Neural-network predictions (not simulated directly).

When the (10-10) facet of CaIn4Mn4Zr7 in P6_3, no. 173 is calculated with ML-r2SCAN, the surface energy is 1.4 J/m2.
We ran ML-r2SCAN on the (105) facet of Li2Na4O5Sn in I4mm, no. 107 and found that its surface energy is 0.7 J/m2.
When the (11-23) facet of CV6 in R-3, no. 148 is calculated with ML-r2SCAN, the surface energy is 2.8 J/m2.
When the Rh(111)/BaWO4(101) interface is calculated with ML-r2SCAN+rVV10 with HSE06 band edges, the electron barrier is 2.7 eV.